Estimates from a network trained on simulations for materials that may not exist (not first-principles results).

Na2HfSe2S (space group C2/m), S-on-Na antisite defect (S_Na) by ML-r2SCAN with HSE06 band edges (remark: further charges may be stable) => transition level above valence band (+1/0) 0.93 eV
TaMn5Al4 (space group P4/mmm) by ML-r²SCAN => energy of formation -0.23 eV/atom
Cu2HgSiSe4 (space group Pmn2_1), one copper and one mercury atom with their lattice sites swapped, charge: 0 by ML-r²SCAN => energy to exchange two nearby atoms 0.33 eV
monolayer WSe2 on Pt(100) by ML-r2SCAN+rVV10 with HSE06 band edges (remark: this method failed a lab check) => electron barrier 1.10 eV